ML-r2SCAN+rVV10 with HSE06 band edges predicts that titanium (0001) deposited on lithium phosphate (110) has an electron barrier height of 3.23 eV. ML-r2SCAN+rVV10 with HSE06 band edges gives molybdenum (110) deposited on tin dioxide (100) an electron barrier height of -0.50 eV. ML-r2SCAN+rVV10 with HSE06 band edges predicts that Zn(0001) on BaO-ended BaTiO3(001) (cubic perovskite structure) has an electron barrier height of 1.05 eV. ML-r2SCAN+rVV10 with HSE06 band edges gives potassium (110) deposited on potassium chloride (001) an electron barrier height of 0.87 eV. ML-r2SCAN+rVV10 with HSE06 band edges predicts that bismuth (0001) deposited on Si-terminated lanthanum oxyorthosilicate (010) has an electron barrier height of 2.64 eV. ML-r2SCAN+rVV10 with HSE06 band edges predicts that osmium (0001) deposited on calcium stannate (001) has an electron barrier height of 0.88 eV. ML-r2SCAN+rVV10 with HSE06 band edges gives Bi(0001) on YAlO3(010) (orthorhombic perovskite structure) an electron barrier height of 3.73 eV. ML-r2SCAN+rVV10 with HSE06 band edges predicts that Ni(111) on CaWO4(001) (scheelite structure) has an electron barrier height of 1.36 eV. ML-r2SCAN+rVV10 with HSE06 band edges predicts that Zn(0001) on C(111) (diamond structure) has an electron barrier height of 3.74 eV. ML-r2SCAN+rVV10 with HSE06 band edges predicts that Ir(001) on ZnTiO3(10−14) (ilmenite structure) has an electron barrier height of 1.84 eV. ML-r2SCAN+rVV10 with HSE06 band edges gives Sn(100) on ZrO2(101) (tetragonal zirconia structure) an electron barrier height of 1.46 eV. ML-r2SCAN+rVV10 with HSE06 band edges predicts that Pt$_{3}$Sn (111) deposited on ZrO2-terminated barium zirconate (001) has an electron barrier height of 2.29 eV. ML-r2SCAN+rVV10 with HSE06 band edges predicts that iron (110) deposited on Sn-terminated strontium stannate (010) has an electron barrier height of 0.58 eV. ML-r2SCAN+rVV10 with HSE06 band edges predicts that copper (001) deposited on YLF (112) has an electron barrier height of 3.97 eV. ML-r2SCAN+rVV10 with HSE06 band edges gives Ba(110) on Zr-ended CaZrO3(010) (orthorhombic perovskite structure) an electron barrier height of 0.66 eV. ML-r2SCAN+rVV10 with HSE06 band edges predicts that rhodium (111) deposited on magnesium titanate (10−14) has an electron barrier height of 1.54 eV. ML-r2SCAN+rVV10 with HSE06 band edges predicts that sodium (110) deposited on yttrium tantalate (−111) has an electron barrier height of 0.67 eV. ML-r2SCAN+rVV10 with HSE06 band edges predicts that Ir(001) on GaN(10−10) (wurtzite structure) has an electron barrier height of 1.65 eV. ML-r2SCAN+rVV10 with HSE06 band edges predicts that Bi(0001) on MgO(110) (rock salt structure) has an electron barrier height of 3.68 eV. ML-r2SCAN+rVV10 with HSE06 band edges gives nickel (111) deposited on scandium disilicate (110) an electron barrier height of 2.07 eV. ML-r2SCAN+rVV10 with HSE06 band edges gives aluminum (111) deposited on tantalum(V) nitride (110) an electron barrier height of 0.25 eV. ML-r2SCAN+rVV10 with HSE06 band edges predicts that Ti(0001) on TiO2(110) (brookite structure) has an electron barrier height of 0.24 eV. ML-r2SCAN+rVV10 with HSE06 band edges predicts that titanium (0001) deposited on Sr-terminated strontium hafnate (010) has an electron barrier height of 1.14 eV. ML-r2SCAN+rVV10 with HSE06 band edges gives zinc (0001) deposited on rutile-structured titanium dioxide (110) an electron barrier height of 0.50 eV. ML-r2SCAN+rVV10 with HSE06 band edges gives Cu$_{3}$Au (111) deposited on diamond-structured carbon (111) an electron barrier height of 3.81 eV. ML-r2SCAN+rVV10 with HSE06 band edges predicts that sodium (110) deposited on Al-terminated lithium aluminate (101) has an electron barrier height of 1.94 eV. ML-r2SCAN+rVV10 with HSE06 band edges gives titanium nitride (001) deposited on lanthanum scandate (001) an electron barrier height of 1.67 eV. ML-r2SCAN+rVV10 with HSE06 band edges gives barium (110) deposited on lanthanum oxide (0001) an electron barrier height of 0.67 eV. ML-r2SCAN+rVV10 with HSE06 band edges gives rhenium (0001) deposited on lead fluoride (111) an electron barrier height of 2.32 eV. ML-r2SCAN+rVV10 with HSE06 band edges gives platinum (001) deposited on barium fluoride (111) an electron barrier height of 4.52 eV. ML-r2SCAN+rVV10 with HSE06 band edges predicts that tantalum (110) deposited on scandium disilicate (111) has an electron barrier height of 1.85 eV. ML-r2SCAN+rVV10 with HSE06 band edges predicts that CuAu (101) deposited on beryllium oxide (11−20) has an electron barrier height of 5.47 eV.